Estimated by a model fitted to DFT

Calculations on an interstitial F atom next to Ag on the Si sublattice in α-quartz SiO2 with ML-estimated HSE06 yield a binding energy of the neutral pair of 1.71 eV. With ML-HSE06, we obtain for N on O's site next to P on O's site in monoclinic HfO2 an equilibrium binding energy at mid-gap of 0.83 eV.